{"formula": "orthorhombic VP4O12", "sg": "Pbcn, #60", "xc": "ML-r²SCAN+U", "electron band mass [m₀]": 17.4}
{"formula": "YInO3/Na0.5K0.5SbO3 heterojunction on a (001) BiScO3 substrate", "xc": "an ML model of a dielectric-dependent hybrid with spin–orbit coupling", "remark": "this method failed a lab check", "electron barrier from YInO3 into K0.5Na0.5SbO3 [eV]": -3.30}